Estimated by a model fitted to DFT

With estimated r2SCAN+rVV10, we obtain for rhombohedral MnTiO3(01-12) deposited on cubic BaF2(110) a work per unit area to separate the interface into two free surfaces of 0.82 J m⁻².

With estimated r2SCAN+rVV10, we obtain for β-WP2(021) deposited on orthorhombic CoB(001) a work per unit area to separate the interface into two free surfaces of 3.21 J m⁻².

Calculations on bcc Ta(110) deposited on hexagonal Mg(10-11) with estimated r2SCAN+rVV10 yield a work per unit area to separate the interface into two free surfaces of 2.58 J m⁻².

With estimated r2SCAN+rVV10, we obtain for hexagonal NiAs(10-10) deposited on hexagonal Pd2Si(11-21) a work per unit area to separate the interface into two free surfaces of 1.95 J m⁻².